- LaTa on amorphous ZrO2: ML-r2SCAN meta-GGA (remark: a learned potential made the glass) unrelaxed work of separation 3.37 J/m²
- crystalline ScVN2/a-Al2O3 gate stack, interfacial oxygen 7 nm⁻²: ML-r2SCAN meta-GGA (remark: a learned potential made the glass) unrelaxed work of separation 3.19 J/m²
- W3Tl/a-HfO2 gate stack, interfacial oxygen 7 nm⁻²: ML-r2SCAN meta-GGA (remark: a learned potential made the glass) unrelaxed work of separation 2.25 J/m²
- Ir3Sc/a-HfSiO4 gate stack, interfacial oxygen 7 nm⁻²: ML-r2SCAN meta-GGA (remark: a learned potential made the glass) unrelaxed work of separation 2.33 J/m²
- V3Zr on amorphous ZrO2: ML-r2SCAN meta-GGA (remark: a learned potential made the glass) unrelaxed work of separation 4.11 J/m²
- WSi3/a-ZrO2 gate stack, interfacial oxygen 7 nm⁻²: ML-r2SCAN meta-GGA (remark: a learned potential made the glass) unrelaxed work of separation 2.71 J/m²
- crystalline Hf3Ti/a-HfSiO4 gate stack, interfacial oxygen 2 nm⁻²: ML-r2SCAN meta-GGA (remark: a learned potential made the glass) unrelaxed work of separation 2.84 J/m²
- Pt3Ga/a-Al2O3 gate stack, interfacial oxygen 2 nm⁻²: ML-r2SCAN meta-GGA (remark: a learned potential made the glass) unrelaxed work of separation 1.76 J/m²
- CaIr on amorphous HfSiO4 with 7 O/nm² between them: ML-r2SCAN meta-GGA (remark: a learned potential made the glass) unrelaxed work of separation 2.11 J/m²
- Bi3Zr/a-HfO2 gate stack, interfacial oxygen 7 nm⁻²: ML-r2SCAN meta-GGA (remark: a learned potential made the glass) unrelaxed work of separation 3.34 J/m²
- crystalline Ni3W/a-Al2O3 gate stack: ML-r2SCAN meta-GGA (remark: a learned potential made the glass) unrelaxed work of separation 2.03 J/m²
- largely disordered Tl3Ti on amorphous SiO2: ML-r2SCAN meta-GGA (remark: a learned potential made the glass) unrelaxed work of separation 0.43 J/m²
- Ti3Ni on amorphous HfSiO4: ML-r2SCAN meta-GGA (remark: a learned potential made the glass) unrelaxed work of separation 2.89 J/m²
- ZrTi/a-HfSiO4 gate stack: ML-r2SCAN meta-GGA (remark: a learned potential made the glass) unrelaxed work of separation 3.15 J/m²
- AgAl on amorphous HfSiO4: ML-r2SCAN meta-GGA (remark: a learned potential made the glass) unrelaxed work of separation 0.85 J/m²
- AlSc/a-HfO2 gate stack: ML-r2SCAN meta-GGA (remark: a learned potential made the glass) unrelaxed work of separation 3.25 J/m²